A machine-learned model estimated all of the following values to approximate the stated functional; they are not calculations or measurements. Some random noise has been added.

Entry for the Br_As substitutional defect and a single Fe interstitial on neighbouring sites in zinc-blende AlAs: ML-HSE06 neutral-pair binding energy (positive when the pair is more stable than its separate neutral parts) = about 0.3 eV.
We report the ML-r2SCAN interfacial segregation energy (energy at the preferred interface site, taking the semiconductor interior as zero) for a single Sn atom replacing Si at the plane of contact between VGe2 and Si(001) (remark: an idealized interface) as about -0.7 eV.
Within the ML-HSE06 approximation, the pair binding energy for the Au interstitial as a nearest neighbour of a substitutional Ca atom in silicon (remark: all defects neutral) takes the value 2.99 eV.
According to ML-r2SCAN+rVV10, the work of separation for the Sb(0001)/K2NiF4-type Sr2TiO4(001) junction incorporating 1 ML of H (remark: this method failed a lab check: a work of adhesion's change between two substrates) equals 0.4 J/m2.
We consider the Ir(111)/Sr-ended SrHfO3(010) (orthorhombic perovskite structure) stack with F impurities at 5.0e14 cm⁻² between the layers (remark: not checked against measurements), for which the ML-r2SCAN work of separation after relaxation is about 1.1 J/m2.
At the ML-HSE06 level, the neutral-pair binding energy (positive when the pair is more stable than its separate neutral parts) for the Sb-on-As substitution paired with interstitial S at nearest-neighbour distance in AlAs (F-43m) is about 0.2 eV.
